orthorhombic Er3PbBi2 (space group Ibam) by ML-r2SCAN+rVV10 → Drude plasma frequency 2.75 eV
triclinic C9H13NO5 (space group P-1) by ML-r2SCAN+rVV10 → formation energy -0.44 eV per atom
a-Hf0.7Mg0.22La0.08OxNy (N/(N+O) = 0.48) by ML-r2SCAN+rVV10 (remark: a learned potential made the glass) → density (d) 8.51 g cm⁻³
cubic CoIr2O4 (space group Fd-3m), (100) face by ML-r2SCAN+U → ionization potential (IP) 4.69 eV
triclinic SrMg2Br6 (space group P1) by ML-r2SCAN+U+rVV10 → electron band mass 0.34 m_0
monoclinic YGa3N4 (space group Cm), Mg replacing Y by ML-DD-RSH-CAM (remark: further charges may be stable) → acceptor level (0/-1) above Ev 1.20 eV
cubic Ca6TiO8 (space group Fm-3m), native O interstitial by ML-r2SCAN with HSE06 band edges (remark: further charges may be stable) → acceptor level (0/-1) above Ev 3.26 eV
CuC6N6H4O2 bilayer by ML-r2SCAN+rVV10 (remark: this method failed a lab check) → work of adhesion (Wad) 0.263 J/m²
InP3/Ge (110) contact by ML-r2SCAN with HSE06 band edges (remark: this method failed a lab check) → n-type Schottky barrier 0.49 eV
Y5Si3/GaAs (110) contact by ML-r2SCAN with HSE06 band edges (remark: this method failed a lab check) → n-type Schottky barrier 0.47 eV
hexagonal Ti3AlC2 (titanium aluminium carbide 312) (space group P63/mmc), (10-10) face by ML-RPBE → ΔE_H (RPBE) -0.63 eV
Sr3Sn2Pb3S8 (space group P21/m) by ML-r2SCAN+rVV10 → formation energy -1.31 eV per atom